Machine-learning estimates, not calculations

| Formula | Symmetry | System | Method | Remark | Result |
|---|---|---|---|---|---|
| wurtzite AlN | P63mc | Cl on N's site next to interstitial Ni | surrogate hybrid DFT (HSE06) | - | binding energy of the complex for (Cl_N–Ni_i)^3+ formed from Cl_N^2+ + Ni_i^+ (energy released on pairing) -1.24 eV |
| monoclinic Ga2O3 | - | complex of Fe in an interstitial position and a substitutional Cl impurity at the O site (Fe_i–Cl_O) | ML-estimated hybrid DFT (HSE06) | - | binding energy of the complex for neutral defects (energy released on pairing) 0.02 eV |
| HfZrO4 | Pc | complex of a substitutional Re impurity at the Zr site and a substitutional Fe impurity at the Zr site (Re_Zr–Fe_Zr), ordered alloy structure | surrogate hybrid DFT (HSE06) | shallow levels aren't counted | trap level Et − Ev (3+/2+) 0.77 eV |
| HfSiO4 | I41/amd | I migration by the vacancy mechanism, zircon-type, on O's site, paired with a vacancy of O, charge +3 | ML-estimated DFT (r2SCAN) | - | migration barrier 3.42 eV |
| BN | F-43m | complex of a substitutional Cl impurity at the N site and a substitutional C impurity at the B site (Cl_N–C_B) | ML-predicted hybrid DFT (HSE06) | - | binding energy of the complex for neutral defects (energy released on pairing) 3.06 eV |
| zinc-blende BAs | - | complex of a substitutional Sc impurity at the B site and a substitutional Ge impurity at the B site (Sc_B–Ge_B) | ML-predicted hybrid DFT (HSE06) | - | binding energy of the complex for Fermi energy at mid-gap (energy released on pairing) -0.09 eV |
| tungstenite (WS2) | P63/mmc | complex of a substitutional La impurity at the W site and a substitutional As impurity at the S site (La_W–As_S) | ML-predicted hybrid DFT (HSE06) | - | binding energy of the complex for (As_S–La_W)^2- formed from As_S^- + La_W^- (energy released on pairing) -0.58 eV |
| 2H-MoS2 | - | complex of a substitutional Te impurity at the S site and a substitutional Mg impurity at the Mo site (Te_S–Mg_Mo) | ML-hybrid DFT (HSE06) | shallow levels aren't counted | trap level Et − Ev (2−/3−) 1.05 eV |
| wurtzite GaN | P63mc | complex of a substitutional In impurity at the Ga site and a substitutional Ba impurity at the Ga site (In_Ga–Ba_Ga) | ML-hybrid DFT (HSE06) | - | binding energy of the complex for (Ba_Ga–In_Ga)^+ formed from Ba_Ga^+ + In_Ga^0 (energy released on pairing) 0.05 eV |
| bixbyite In2O3 | Ia-3 | complex of a substitutional Mg impurity at the In site and a substitutional Cl impurity at the O site (Mg_In–Cl_O) | surrogate hybrid DFT (HSE06) | - | binding energy of the complex for (Cl_O–Mg_In)^+ formed from Cl_O^+ + Mg_In^0 (energy released on pairing) 0.42 eV |
| 3C-SiC | F-43m | complex of a substitutional Pt impurity at the C site and a substitutional Ge impurity at the Si site (Pt_C–Ge_Si) | ML-predicted hybrid DFT (HSE06) | shallow levels aren't counted | trap level Et − Ev (+/0) 1.35 eV |
| beta-Si3N4 | - | complex of a substitutional P impurity at the N site and a substitutional B impurity at the Si site (P_N–B_Si) | ML-predicted hybrid DFT (HSE06) | shallow levels aren't counted | trap level Et − Ev (0/−) 2.03 eV |
| cubic diamond (C) | - | complex of Be in an interstitial position and O on a lattice site (Be_i–O_C) | ML-hybrid DFT (HSE06) | - | binding energy of the complex for neutral defects (energy released on pairing) 3.77 eV |
| HfO2 | Pca21 | interstitial Ru (Ru_i) diffusion, polar orthorhombic, +4 charge state | ML-predicted hybrid DFT (HSE06) | - | migration barrier 3.2 eV |
| Y2O3 | Ia-3 | interstitial N (N_i) diffusion, bixbyite, -1 charge state | ML-DFT (r2SCAN) | - | migration barrier 1.58 eV |
| SiO2 | P3221 | Sr migration by the interstitial mechanism, α-quartz, charge +2 | surrogate DFT (r2SCAN) | - | migration barrier 0.4 eV |